# Properties predicted by machine learning for real and hypothetical materials (not simulated directly)

Q: What does ML-r2SCAN give for monoclinic HfCoZn₃ (P2₁/m, monoclinic)?
A: The K0 is 117 GPa.